Predictions of a model fitted to DFT for real and hypothetical materials (not simulated directly).

crystal; symmetry; method; energy separation between the two highest valence bands [eV]
CsSbS2; P21/c; ML-r2SCAN+rVV10; 0.00